Estimates from a network trained on simulations for known or invented materials.

ML-r²SCAN+rVV10 run on monolayer MoSe2 on TiN(100) finished: work per unit area to rigidly separate the interface = 0.7 J m-2
ML-r²SCAN+rVV10 run on Co(10-10)/monolayer PtTe2 contact finished: work per unit area to rigidly separate the interface = 1.6 J m-2
ML-r²SCAN+rVV10 run on Tl(10-10)/monolayer ZrS3 contact finished: work per unit area to rigidly separate the interface = 0.4 J m-2
ML-r²SCAN+rVV10 run on Ag(111)/monolayer WSi2N4 contact finished: work per unit area to rigidly separate the interface = 0.4 J m-2
ML-r²SCAN+rVV10 run on Al(111)/monolayer SnSe2 contact finished: work per unit area to rigidly separate the interface = 4.9 J m-2
ML-r²SCAN+rVV10 run on Mo(110)/monolayer WSSe (S side down) contact finished: work per unit area to rigidly separate the interface = 1.6 J m-2
ML-r²SCAN+rVV10 run on Pb(111)/monolayer BiOCl contact finished: work per unit area to rigidly separate the interface = 0.3 J m-2
ML-r²SCAN+rVV10 run on monolayer MoTe2 on ZrSiTe finished: work per unit area to rigidly separate the interface = 0.3 J m-2
ML-r²SCAN+rVV10 run on Ru(10-10)/monolayer h-BN contact finished: work per unit area to rigidly separate the interface = 0.7 J m-2
ML-r²SCAN+rVV10 run on Re(10-10)/monolayer MoS2 contact finished: work per unit area to rigidly separate the interface = 1.9 J m-2
ML-r²SCAN+rVV10 run on ZrSiTe/monolayer GeS contact finished: work per unit area to rigidly separate the interface = 0.3 J m-2
ML-r²SCAN+rVV10 run on monolayer MoSSe (S side down) on Al(100) finished: work per unit area to rigidly separate the interface = 0.5 J m-2
ML-r²SCAN+rVV10 run on Mg(10-10)/monolayer GaS contact finished: work per unit area to rigidly separate the interface = 0.3 J m-2
ML-r²SCAN+rVV10 run on monolayer BiOBr on Td-MoTe2 finished: work per unit area to rigidly separate the interface = 0.2 J m-2
ML-r²SCAN+rVV10 run on monolayer BiOI on RhTe2 finished: work per unit area to rigidly separate the interface = 0.2 J m-2
ML-r²SCAN+rVV10 run on Nb2CS2/monolayer PtSe2 contact finished: work per unit area to rigidly separate the interface = 0.3 J m-2
ML-r²SCAN+rVV10 run on Ti3C2Cl2/monolayer InSe contact finished: work per unit area to rigidly separate the interface = 0.2 J m-2
ML-r²SCAN+rVV10 run on monolayer PtSe2 on ZrN(100) finished: work per unit area to rigidly separate the interface = 1.6 J m-2
ML-r²SCAN+rVV10 run on Ta2Se/monolayer GaS contact finished: work per unit area to rigidly separate the interface = 0.3 J m-2
ML-r²SCAN+rVV10 run on monolayer HfSe2 on In(001) finished: work per unit area to rigidly separate the interface = 0.4 J m-2
ML-r²SCAN+rVV10 run on monolayer phosphorene on Cu(110) finished: work per unit area to rigidly separate the interface = 1.7 J m-2
ML-r²SCAN+rVV10 run on Mo(111)/monolayer SnS2 contact finished: work per unit area to rigidly separate the interface = 7.9 J m-2
ML-r²SCAN+rVV10 run on monolayer antimonene on Ir(111) finished: work per unit area to rigidly separate the interface = 1.9 J m-2
ML-r²SCAN+rVV10 run on monolayer PbI2 on Pb(110) finished: work per unit area to rigidly separate the interface = 0.2 J m-2